Estimated by a model fitted to DFT

Within estimated r2SCAN, interstitial hydrogen (H_i) diffusion in cubic boron arsenide in F-43m, cubic (zinc-blende, singly negative) is found to have a migration barrier of 1.08 eV.
Within surrogate HSE06, v_Zn-mediated Ge_Zn diffusion in cubic zinc sulfide in F-43m, cubic (zinc-blende, net charge 0) is found to have a migration barrier of 1.85 eV.
Ge on C's site next to interstitial Cu in C in Fd-3m was studied in ML-predicted HSE06 (remark: shallow levels aren't counted), where its (+/0) thermodynamic transition level above the valence band edge equals 3.33 eV.
Within ML-HSE06, the Ca_Zr-B_Zr complex in monoclinic ordered Hf0.5Zr0.5O2 in Pc, monoclinic (ordered alloy phase) is found to have a pair binding energy for neutral defects (isolated defects minus complex) of 1.41 eV.